Machine-learning estimates (not simulated directly).

Crystal; Space group; Theory; Remark; Result
Sr₀.₅Ca₀.₅SnO₃–NaSbO₃ heterointerface (substrate: SrTiO₃(001)); -; an ML model of a dielectric-dependent hybrid with spin–orbit coupling; this method failed a lab check; band offset VBM(Sr₀.₅Ca₀.₅SnO₃) − VBM(NaSbO₃) 0.2 eV
Tm4Mg35Zn5Fe8; Pmma; ML-DFT (r2SCAN); -; incompressibility 51 GPa